Machine-learning estimates, not calculations

We ran estimated HSE06 on Li on Zn's site next to S on Zn's site in zinc-blende ZnS (space group F-43m) (remark: shallow levels aren't counted) and found that its thermodynamic charge transition level (0/-1) from the valence band is 1.05 eV.
When I migration by the vacancy mechanism in LiTaO3 (space group R3c) (rhombohedral, on O's site, paired with a vacancy of O, charge +1) is calculated with ML-estimated r2SCAN, the migration enthalpy is 3.56 eV.
We ran ML-HSE06 on Ag occupying one Al site next to substitutional Sb on the Al site in theta-Al2O3 (remark: shallow levels aren't counted) and found that its position of the +1/0 level above the VBM is 1.41 eV.
We ran ML-estimated HSE06 on a vanadium interstitial neighboring a substitutional Re impurity at the Ga site in gallium nitride and found that its pairing energy (E_F at the CBM, positive if bound) is 1.86 eV.